The following values are all machine-learning estimates of the named functional's results, rather than calculations or measurements. Some random noise has been added.

For the amorphous titanium dioxide/germanium(100) interface with an interstitial H atom (remark: an idealized interface; a learned potential made the glass), the ML-predicted DFT-r2SCAN segregation energy (minimum dopant energy over interface sites minus its energy within the semiconductor) is -2.50 eV.
Here the pairing energy for neutral pair from neutral constituents (positive if bound) for a substitutional hydrogen impurity at the germanium site neighboring a hydrogen interstitial in zinc blende Si0.5Ge0.5 (F-43m, an ordered alloy) is given by ML-predicted DFT-HSE06 as 2.52 eV.
In ML-predicted DFT-HSE06, the association energy (neutral defects, energy released on pairing) associated with the Bi_Ga–As_N complex in alpha-gallium(III) nitride is about 0.5 eV.
This section concerns a substitutional bismuth impurity at the arsenic site paired with a substitutional calcium impurity at the gallium site (BiAs–CaGa) in CuAu-I ordered GaInAs2 (ordered alloy), whose E_bind (neutral defects, positive means attraction) in ML-predicted DFT-HSE06 is -0.1 eV.
ML-predicted r²SCAN+rVV10 relaxed separation work for the tin(100)/titanium disilicide (001) (C49 type) boundary decorated with F impurities at 2.1e14 cm⁻² (remark: this method has passed no lab check, and failed one on pairs that react): about 1.12 J m-2.
Q: What is the ML-predicted DFT-r2SCAN interface segregation energy (lowest-energy interface site minus semiconductor bulk site) for an interface between pentatitanium trisilicide and germanium(110) containing an extra Cl atom between lattice sites (remark: an idealized interface)? A: -3.9 eV.
Going by ML-predicted DFT-r2SCAN, the dopant segregation energy for a single As atom replacing Si where niobium disilicide meets SiGe(100) (remark: an idealized interface) should be -1.1 eV.
The dopant segregation energy (positive if the dopant prefers the semiconductor interior to every interface site) that ML-predicted DFT-r2SCAN assigns to a single W interstitial where amorphous Al0.6Si0.4O1.7 meets silicon(100) (remark: an idealized interface; a learned potential made the glass) is 0.14 eV.
The value we adopt for the ML-predicted DFT-HSE06 binding energy of the complex (neutral defects, positive means attraction) of Ptᵢ-Sn_Si in sinoite (Si₂N₂O) is about 1.3 eV.
For a vacancy of C next to Sb on C's site in C (Fd-3m), ML-predicted DFT-HSE06 gives the binding energy (positive if they attract) (between neutral defects) as about 10.26 eV.
The predicted capture energy (drop in energy on adding one neutral interstitial to the neutral cluster) for a complex of one vacancy and four Si on adjoining lattice sites in diamond-cubic Ge (Fd-3m) after capturing Nb at an interstitial site, using ML-predicted DFT-HSE06, is about 3.1 eV.
